# Values estimated by a neural network for materials that may not exist

Pt₃S₈Se (space group Cc) / ML-DFT (r2SCAN) / stiffness matrix element C13 17 GPa